Surrogate-model predictions

FeAs2 (010) covered by Co2Al9 (001) by ML-predicted r2SCAN+rVV10 (remark: this method failed a lab check: work of separation) → separation work 2.12 J m-2